Estimates, from a fitted model

Sn₀.₅₅Sb₀.₄₅O₂ is associated with an ML-estimated electronic dielectric constant of 4.15.